{"compound": "monoclinic CrFO4Te", "space_group": "P21", "method": "ML-r2SCAN+rVV10", "bulk modulus K [GPa]": 84}
{"compound": "orthorhombic La3PdSi2", "space_group": "Pnma", "method": "ML-PBEsol", "bulk modulus K [GPa]": 62}
{"compound": "tetragonal FeNi4Zn3", "space_group": "P4/mmm", "method": "ML-r2SCAN", "bulk modulus K [GPa]": 173}
{"compound": "triclinic Au2Ba6La6Se5Te5", "space_group": "P1", "method": "ML-r2SCAN", "bulk modulus K [GPa]": 44.8}
{"compound": "HgMoSe2", "space_group": "P-6m2", "method": "ML-r2SCAN+rVV10", "bulk modulus K [GPa]": 40.9}
{"compound": "hexagonal Ga9IrSc2", "space_group": "P-6m2", "method": "ML-r2SCAN", "bulk modulus K [GPa]": 95}
{"compound": "SnS3", "space_group": "P21/m", "method": "ML-r2SCAN", "bulk modulus K [GPa]": 19.1}
{"compound": "Rb2Pu2Se3", "space_group": "I4/m", "method": "ML-r2SCAN+rVV10", "bulk modulus K [GPa]": 30.0}
{"compound": "Sr2SiO3Cl2", "space_group": "I4/m", "method": "ML-r2SCAN", "bulk modulus K [GPa]": 56}
{"compound": "monoclinic AlAu3In3", "space_group": "C2/m", "method": "ML-r2SCAN", "bulk modulus K [GPa]": 83}
{"compound": "Mg3SnPd10Au3", "space_group": "P42/mmc", "method": "ML-r2SCAN", "bulk modulus K [GPa]": 146}
{"compound": "monoclinic Ba8In2Si", "space_group": "C2/m", "method": "ML-PBEsol", "bulk modulus K [GPa]": 16.2}